Values estimated by a neural network for possibly hypothetical materials (not simulated directly):

We ran ML-r2SCAN meta-GGA on the germanium–platinum anti-site defect pair in yttrium platinum germanide YPtGe₂ (space group Immm, No. 71) (charge: 0) and found that its energy to exchange two nearby atoms is 1.57 eV.
We ran ML-r2SCAN meta-GGA on the oxygen–tellurium anti-site defect pair in MgTeO₄ (space group Pnma, No. 62) (charge: 0) and found that its energy to exchange two nearby atoms is 8.80 eV.
When the yttrium–indium anti-site defect pair in indium yttrium nitride In₃YN₄ (space group P4̄3m, No. 215) (charge: 0) is calculated with ML-r2SCAN meta-GGA, the energy to exchange two nearby atoms is 0.53 eV.
When the scandium–boron anti-site defect pair in scandium tantalum boride Sc₃TaB₆ (space group Amm2, No. 38) (charge: 0) is calculated with ML-r2SCAN meta-GGA, the energy to exchange two nearby atoms is 6.89 eV.